Machine-learning estimates, not calculations

monoclinic HfO₂, vacancy on the O sublattice next to a substitutional N impurity at the O site; ML-HSE06 (remark: shallow levels aren't counted); (+/0) thermodynamic transition level above the valence band edge: 4.04 eV
GaN, substitutional Nb impurity at the Ga site next to a substitutional Mg impurity at the Ga site; ML-HSE06; binding energy E_b for neutral pair from neutral constituents (positive if bound): 3.19 eV
zircon (ZrSiO₄), interstitial C atom next to a substitutional P impurity at the Si site; ML-predicted HSE06; binding energy E_b for P_{Si}⁺ + Cᵢ⁺ → (P_{Si}-Cᵢ)²⁺ (positive if bound): -0.06 eV
monoclinic ZrO₂, vacancy on the Zr sublattice next to a substitutional Li impurity at the Zr site; ML-HSE06 (remark: shallow levels aren't counted); (5−/7−) thermodynamic transition level above the valence band edge: 2.77 eV
alpha-quartz GeO₂, interstitial Li atom next to a vacancy on the Ge sublattice; ML-estimated HSE06; binding energy E_b for V_{Ge}⁴⁻ + Liᵢ⁺ → (V_{Ge}-Liᵢ)³⁻ (positive if bound): 5.06 eV
2H-WS2 (space group P63/mmc), Se on S's site next to Ta on W's site; ML-predicted HSE06; binding energy E_b for Se_{S}⁰ + Ta_{W}⁻ → (Se_{S}-Ta_{W})⁻ (positive if bound): -0.06 eV
4H-SiC (space group P63mc), Mg on Si's site next to interstitial F; estimated HSE06 (remark: shallow levels aren't counted); (−/3−) thermodynamic transition level above the valence band edge: 2.28 eV
zinc-blende GaAs (space group F-43m), Se on As's site next to interstitial Cu; ML-HSE06; binding energy E_b for Se_{As}⁺ + Cuᵢ⁺ → (Se_{As}-Cuᵢ)²⁺ (positive if bound): -0.3 eV
InGaZnO₄ (space group P2/m), native O interstitial next to a substitutional Cd impurity at the Zn site, an ordered alloy; ML-predicted HSE06; binding energy E_b for Cd_{Zn}⁺ + Oᵢ⁺ → (Cd_{Zn}-Oᵢ)²⁺ (positive if bound): -0.18 eV
ordered Hf₀.₅Zr₀.₅O₂ (space group Pc), substitutional La impurity at the Zr site next to a substitutional C impurity at the Zr site, an ordered alloy; surrogate HSE06; binding energy E_b for C_{Zr}⁺ + La_{Zr}⁰ → (C_{Zr}-La_{Zr})⁺ (positive if bound): 1.14 eV
GaP, substitutional In impurity at the Ga site next to a substitutional As impurity at the Ga site; estimated HSE06; binding energy E_b for As_{Ga}²⁺ + In_{Ga}⁰ → (As_{Ga}-In_{Ga})²⁺ (positive if bound): 0.06 eV
diamond-cubic Ge (space group Fd-3m), Al on Ge's site next to interstitial Co; ML-estimated HSE06; binding energy E_b for Al_{Ge}⁻ + Coᵢ⁺ → (Al_{Ge}-Coᵢ)⁰ (positive if bound): 0.5 eV
bromellite (BeO), substitutional In impurity at the Be site next to a substitutional Fe impurity at the Be site; surrogate HSE06; binding energy E_b for Fe_{Be}⁻ + In_{Be}⁺ → (Fe_{Be}-In_{Be})⁰ (positive if bound): 1.19 eV
hexagonal La₂O₃, native O interstitial next to an interstitial Na atom; estimated HSE06; binding energy E_b for Naᵢ⁺ + Oᵢ⁰ → (Naᵢ-Oᵢ)⁺ (positive if bound): 0.11 eV
alpha-Al₂O₃ (space group R-3c), substitutional Nb impurity at the Al site next to a substitutional Ge impurity at the Al site; surrogate HSE06 (remark: shallow levels aren't counted); (2−/3−) thermodynamic transition level above the valence band edge: 7.65 eV
bixbyite In2O3 (space group Ia-3), Mo on In's site next to interstitial Ni; ML-estimated HSE06 (remark: shallow levels aren't counted); (+/0) thermodynamic transition level below the conduction band edge: 0.02 eV
alpha-quartz SiO2 (space group P3221), N on O's site next to Sc on Si's site; ML-predicted HSE06 (remark: shallow levels aren't counted); (2+/+) thermodynamic transition level above the valence band edge: 1.21 eV
cuprite Cu₂O, substitutional Ti impurity at the Cu site next to a substitutional Be impurity at the Cu site; ML-estimated HSE06; binding energy E_b for Be_{Cu}⁰ + Ti_{Cu}⁰ → (Be_{Cu}-Ti_{Cu})⁰ (positive if bound): 0.65 eV
AlAs, interstitial H atom next to a substitutional Cl impurity at the As site; ML-predicted HSE06; binding energy E_b for Cl_{As}⁺ + Hᵢ⁻ → (Cl_{As}-Hᵢ)⁰ (positive if bound): 1.12 eV
garnet Y₃Al₅O₁₂ (space group Ia-3d), Niᵢ diffusion, q=+3; estimated r²SCAN; migration barrier: 0.96 eV
wurtzite ZnO (space group P63mc), vacancy of Zn next to interstitial Li; ML-estimated HSE06; binding energy E_b for V_{Zn}⁻ + Liᵢ⁺ → (V_{Zn}-Liᵢ)⁰ (positive if bound): 1.83 eV
antiferrodistortive SrTiO₃, substitutional Y impurity at the Ti site next to a substitutional Ba impurity at the Ti site; ML-HSE06; binding energy E_b for Ba_{Ti}⁰ + Y_{Ti}⁻ → (Ba_{Ti}-Y_{Ti})⁻ (positive if bound): 0 eV
wurtzite AlN (space group P63mc), Si on Al's site next to interstitial Fe; ML-HSE06 (remark: shallow levels aren't counted); (2+/+) thermodynamic transition level above the valence band edge: 2.71 eV
ordered zinc-blende Si₀.₅Ge₀.₅ (space group F-43m), Alᵢ diffusion, q=+3; ML-predicted r²SCAN; migration barrier: 1.08 eV
2H-WSe₂, interstitial Mn atom next to an interstitial Cu atom; ML-HSE06; binding energy E_b for Cuᵢ⁰ + Mnᵢ⁰ → (Cuᵢ-Mnᵢ)⁰ (positive if bound): 0.62 eV
cassiterite (SnO₂), substitutional C impurity at the O site next to a substitutional Al impurity at the Sn site; estimated HSE06; binding energy E_b for Al_{Sn}⁻ + C_{O}²⁺ → (Al_{Sn}-C_{O})⁺ (positive if bound): 1.57 eV
cubic Y₂O₃, interstitial K atom next to an interstitial F atom; surrogate HSE06; binding energy E_b for Fermi energy at mid-gap (positive if bound): 0.53 eV
diamond cubic Si (space group Fd-3m), Cr on Si's site next to Ge on Si's site; ML-predicted HSE06 (remark: shallow levels aren't counted); (+/0) thermodynamic transition level below the conduction band edge: 0.59 eV
TaC (space group Fm-3m), O migration by the vacancy mechanism, rock-salt, on Ta's site, paired with a vacancy of Ta; ML-predicted r²SCAN; migration barrier: 4.4 eV
beta-Ga2O3 (space group C2/m), Ge on Ga's site next to Zn on Ga's site; ML-estimated HSE06 (remark: shallow levels aren't counted); (2+/+) thermodynamic transition level above the valence band edge: 0.33 eV
C (space group Fd-3m), Y migration by the interstitial mechanism, diamond-cubic, charge +3; ML-predicted HSE06; migration barrier: 2.8 eV
β-Si3N4 (space group P63/m), Fe on Si's site next to Li on Si's site; ML-predicted HSE06; binding energy E_b for Fe_{Si}⁰ + Li_{Si}⁻ → (Fe_{Si}-Li_{Si})⁻ (positive if bound): 0.92 eV